Neural-network predictions for possibly hypothetical materials (not calculations).

ML-r2SCAN meta-GGA predicts that Sc2Pt on 3C-SiC(110) has an interface energy of 1.37 J/m².

ML-r2SCAN meta-GGA predicts that the YIn–Cd2SeTe(110) interface has an interface energy of -1.20 J/m².

ML-r2SCAN meta-GGA gives Hf on InGaP2(110) an interface energy of -1.40 J/m².

ML-r2SCAN meta-GGA gives the Sc3FeC4–AlGaN2(0001) interface an interface energy of -0.06 J/m².

ML-r2SCAN meta-GGA predicts that EuSi2 on Si(001), with segregated S has an interface energy of 0.71 J/m².

ML-r2SCAN meta-GGA predicts that the ZrIr2–Si(110) interface has an interface energy of -0.10 J/m².

ML-r2SCAN meta-GGA predicts that the YRh5–Si(111) interface has an interface energy of -3.35 J/m².

ML-r2SCAN meta-GGA predicts that the HfRh–c-BN(001) interface has an interface energy of 2.68 J/m².

ML-r2SCAN meta-GGA predicts that IrSi on AlN(10-10) has an interface energy of 2.16 J/m².

ML-r2SCAN meta-GGA gives Pt3Zn on F-terminated diamond(111) an interface energy of -3.97 J/m².

ML-r2SCAN meta-GGA predicts that the Nb3Au–H-terminated diamond(110) interface has an interface energy of 1.07 J/m².

ML-r2SCAN meta-GGA gives EuSi2 on InGaAs2(001) an interface energy of -0.38 J/m².

ML-r2SCAN meta-GGA predicts that Sr5Ge3 on 6H-SiC(0001) has an interface energy of 1.67 J/m².

ML-r2SCAN meta-GGA predicts that the Pd2Ga–β-Ga2O3(-201) interface has an interface energy of 1.61 J/m².

ML-r2SCAN meta-GGA predicts that the TaPt3–AlN(0001) interface has an interface energy of 2.24 J/m².

ML-r2SCAN meta-GGA predicts that the Ta3Sn–AlGaN2(0001) interface has an interface energy of 0.49 J/m².

ML-r2SCAN meta-GGA predicts that the TiS–AlN(000-1) interface has an interface energy of 1.49 J/m².

ML-r2SCAN meta-GGA predicts that the Ga–ZnO(000-1) interface has an interface energy of 0.23 J/m².

ML-r2SCAN meta-GGA gives the LaGe–AlGaN2(0001) interface an interface energy of 0.99 J/m².

ML-r2SCAN meta-GGA predicts that Ni2Si on AlN(10-10) has an interface energy of 2.38 J/m².

ML-r2SCAN meta-GGA predicts that the VSn2–ZnO(000-1) interface has an interface energy of -0.16 J/m².

ML-r2SCAN meta-GGA gives the Mo3Os–InP(001) interface an interface energy of 0.75 J/m².

ML-r2SCAN meta-GGA predicts that the EuSi2–Si(110) interface, with segregated Ge has an interface energy of 1.04 J/m².

ML-r2SCAN meta-GGA predicts that the Pt7Cu–c-BN(110) interface has an interface energy of 3.70 J/m².

ML-r2SCAN meta-GGA gives Ni3Si on CdS(000-1) an interface energy of 1.18 J/m².

ML-r2SCAN meta-GGA gives ScPd on ZnTe(110) an interface energy of 0.02 J/m².

ML-r2SCAN meta-GGA gives TaRu on β-Ga2O3(-201) an interface energy of -0.62 J/m².

ML-r2SCAN meta-GGA predicts that the LaIr5–H-terminated diamond(110) interface has an interface energy of 0.19 J/m².

ML-r2SCAN meta-GGA predicts that the Mo3S4–AlN(000-1) interface has an interface energy of 1.91 J/m².

ML-r2SCAN meta-GGA predicts that the Hf2Pd–In2AsP(001) interface has an interface energy of -0.13 J/m².

ML-r2SCAN meta-GGA gives YIn3 on Si(111) an interface energy of 0.57 J/m².

ML-r2SCAN meta-GGA predicts that the NbZn3–6H-SiC(0001) interface has an interface energy of 1.73 J/m².